AgAlO<sub>2</sub> (silver aluminate) [R-3m, no. 166], substitutional Sc impurity at the Al site by ML-r²SCAN with HSE06 band edges (remark: further charges may be stable) => (0/-1) thermodynamic transition level above the valence band edge 3.41 eV
V<sub>2</sub>Se<sub>3</sub> [P1, no. 1], substitutional Br impurity at the Se site by ML-HSE06 (remark: further charges may be stable) => (0/-1) thermodynamic transition level above the valence band edge 1.02 eV
K<sub>5</sub>TaO<sub>5</sub> [C2/c, no. 15], substitutional N impurity at the O site by ML-DD-RSH-CAM (remark: further charges may be stable) => (0/-1) thermodynamic transition level above the valence band edge 4.39 eV
La<sub>2</sub>(SeO<sub>3</sub>)<sub>3</sub> (lanthanum selenite) [Pnma, no. 62], substitutional Br impurity at the O site by ML-r²SCAN with HSE06 band edges (remark: further charges may be stable) => (0/-1) thermodynamic transition level above the valence band edge 2.69 eV
SnTe<sub>2</sub>F<sub>10</sub> [C2/c, no. 15], F interstitial by ML-HSE06 (remark: further charges may be stable) => (0/-1) thermodynamic transition level above the valence band edge 1.83 eV
AgAl<sub>3</sub>As<sub>2</sub>Te<sub>2</sub> [P-4m2, no. 115], substitutional C impurity at the Te site by ML-r²SCAN+rVV10 with HSE06 band edges (remark: further charges may be stable) => (0/-1) thermodynamic transition level above the valence band edge 0.15 eV
W<sub>2</sub>Se<sub>3</sub>S [P3m1, no. 156], missing S atom by ML-r²SCAN+rVV10 with HSE06 band edges (remark: further charges may be stable) => (0/-1) thermodynamic transition level above the valence band edge 1.03 eV
TaRuAs [F-43m, no. 216], missing As atom by ML-DD-RSH-CAM (remark: further charges may be stable) => (0/-1) thermodynamic transition level above the valence band edge 0.77 eV